# A fitted model's guesses for materials that may not exist (not first-principles results)

We ran ML-r²SCAN on ordered Rb₀.₅Na₀.₅BiO₂ in C2, monoclinic and found that its valence-band separation E_v1 − E_v2 is 0.59 eV.
We ran ML-r2SCAN+rVV10 on Ag₃Ge₃Na₂P₂Rb₃ in P2₁/c, monoclinic and found that its valence-band separation E_v1 − E_v2 is 0.00 eV.
We ran ML-r²SCAN on AgBr₆Na₂Rh in R3, rhombohedral and found that its valence-band separation E_v1 − E_v2 is 0.00 eV.
We ran ML-r2SCAN+rVV10 on AgCsCu₂S₂ in Cmcm, orthorhombic and found that its valence-band separation E_v1 − E_v2 is 0.13 eV.